GaAs₁₋ₓPₓ (x = 0.25)–AlP heterointerface grown on GaSb(110) | ML-HSE06 + SOC (remark: this method failed a lab check) | VBM of the first layer relative to the second layer 0.68 eV
In₀.₁₈₇₅Ga₀.₈₁₂₅As₀.₁₈₇₅Sb₀.₈₁₂₅–GaSb heterointerface grown on In₀.₃₇₅Al₀.₆₂₅Sb(110) | ML-HSE06 + SOC (remark: this method failed a lab check) | VBM of the first layer relative to the second layer -0.05 eV
AlₓGa₁₋ₓN (x = 0.4375)–Mg₀.₂₅Cd₀.₁₂₅Zn₀.₆₂₅O heterointerface grown on Al₀.₅Ga₀.₅N(0001) | ML-HSE06 + SOC (remark: this method failed a lab check) | VBM of the first layer relative to the second layer -0.28 eV
In₀.₁₈₇₅Al₀.₆₈₇₅Ga₀.₁₂₅As₀.₃₁₂₅P₀.₆₈₇₅–Sn heterointerface grown on Ge(001) | ML-HSE06 + SOC (remark: this method failed a lab check) | VBM of the first layer relative to the second layer -1.23 eV